Machine-learning estimates, not calculations

ML-r²SCAN+rVV10 gives I4/mmm TiGa3(001) on I4/mmm Ba2ZrS4(001) (remark: this method failed a lab check: work of separation) a W_sep of 1.05 J m⁻². ML-r²SCAN+rVV10 gives Pm-3m NdB6(111) on Pmn21 Cu2ZnSiS4(110) (remark: this method failed a lab check: work of separation) a W_sep of 0.7 J m⁻². ML-r²SCAN+rVV10 predicts that Cmcm Nb2B3(010) deposited on Cmcm YSi(111) has a W_sep of 3.11 J m⁻². ML-r²SCAN+rVV10 predicts that I4/mmm TiH2(101) deposited on R-3 ZnSnF6(01-12) (remark: this method failed a lab check: work of separation) has a W_sep of 0.84 J m⁻². ML-r²SCAN+rVV10 gives I4/m Zr5Te4(110) deposited on Pnma SrH2(100) (remark: this method failed a lab check: work of separation) a W_sep of 1.08 J m⁻². ML-r²SCAN+rVV10 gives Pnma ZrPtGe(101) deposited on Pnma SrCaGe(001) (remark: this method failed a lab check: work of separation) a W_sep of 1.78 J m⁻². ML-r²SCAN+rVV10 predicts that Fdd2 Y3Ge5(010) deposited on Pnma BaH2(011) (remark: this method failed a lab check: work of separation) has a W_sep of 1.22 J m⁻². ML-r²SCAN+rVV10 gives P-31c Ti6O(0001) deposited on Fd-3m YIr2(111) a W_sep of 4.33 J m⁻². ML-r²SCAN+rVV10 predicts that W(110)/C40-structured TaSi2(10−11) (remark: this method has passed no lab check, and failed one on pairs that react) has a W_sep of 4.53 J m⁻². ML-r²SCAN+rVV10 predicts that I41/amd Sn(101) deposited on Pnnm PtO2(100) (remark: this method failed a lab check: work of separation) has a W_sep of 2.85 J m⁻². ML-r²SCAN+rVV10 predicts that P63/mcm Ti5Si3(10-11) deposited on C2/m In2Si2O7(010) (remark: this method failed a lab check: work of separation) has a W_sep of 3.46 J m⁻². ML-r²SCAN+rVV10 gives Pm-3m Sr3BiN(110) deposited on P-1 HfZrO4(001) [baddeleyite (001)] a W_sep of 0.9 J m⁻². ML-r²SCAN+rVV10 predicts that P63/mmc V2AlC(0001) deposited on I-42d SiO2(110) (remark: this method failed a lab check: work of separation) has a W_sep of 2.72 J m⁻². ML-r²SCAN+rVV10 gives F-43m ScAuSn(100) deposited on P63/mmc BN(0001) a W_sep of 0.35 J m⁻². ML-r²SCAN+rVV10 gives Cmcm Pd3S(110) deposited on Fm-3m La(111) a W_sep of 3.96 J m⁻². ML-r²SCAN+rVV10 gives P4/mmm NbRu(110) on R-3m Bi(01-15) a W_sep of 2.24 J m⁻². ML-r²SCAN+rVV10 predicts that Pa-3 PdAs2(100) on Fd-3m NdMg2(110) has a W_sep of 2.53 J m⁻². ML-r²SCAN+rVV10 gives Pm-3m CoGa(110) on C2/m BaBiO3(10-1) (remark: this method failed a lab check: work of separation) a W_sep of 2 J m⁻². ML-r²SCAN+rVV10 gives Pnma CoB(110) deposited on Pnma InSbS3(001) (remark: this method failed a lab check: work of separation) a W_sep of 1.54 J m⁻². ML-r²SCAN+rVV10 predicts that Fm-3m Co2FeAl(110) on Pbam Bi2Al4O9(010) (remark: this method failed a lab check: work of separation) has a W_sep of 0.5 J m⁻². ML-r²SCAN+rVV10 predicts that Ni(111)/WSi-terminated W5Si3-structured W5Si3(110) (remark: this method has passed no lab check, and failed one on pairs that react) has a W_sep of 4.57 J m⁻². ML-r²SCAN+rVV10 gives Pnnm In4Se3(100) deposited on Fm-3m CaS(100) a W_sep of 0.73 J m⁻². ML-r²SCAN+rVV10 gives R-3m MoB2(10-14) deposited on P6/mmm TiB2(0001) a W_sep of 5.53 J m⁻². ML-r²SCAN+rVV10 gives P42/mmc PtS(101) deposited on P21/m ZrS3(001) a W_sep of 0.41 J m⁻². ML-r²SCAN+rVV10 gives Fd-3m TiW(110) [bcc (110)] on Fd-3m PrPt2(110) a W_sep of 4.02 J m⁻². ML-r²SCAN+rVV10 gives Pm-3m LaMg(111) deposited on P63/mmc Ti3Al(0001) a W_sep of 2.4 J m⁻². ML-r²SCAN+rVV10 gives P63/mmc Hf3Al3C5(0001) on Pnma LaAsTe(001) (remark: this method failed a lab check: work of separation) a W_sep of 1.54 J m⁻². ML-r²SCAN+rVV10 predicts that Pnma CaTiO3(010) on Fdd2 Ag2O3(010) has a W_sep of 1.93 J m⁻². ML-r²SCAN+rVV10 gives Cmcm SrSn(010) deposited on Fm-3m Au(111) a W_sep of 1.55 J m⁻². ML-r²SCAN+rVV10 gives P42/nmc Nb4O5(100) deposited on R-3m TlBiTe2(10-14) (remark: this method failed a lab check: work of separation) a W_sep of 2.03 J m⁻². ML-r²SCAN+rVV10 gives P63/mmc GaS(0001) deposited on I-42d MgSiAs2(100) a W_sep of 0.32 J m⁻². ML-r²SCAN+rVV10 gives P213 PtAl(110) on I-42d CuInSe2(110) (remark: this method failed a lab check: work of separation) a W_sep of 1.39 J m⁻².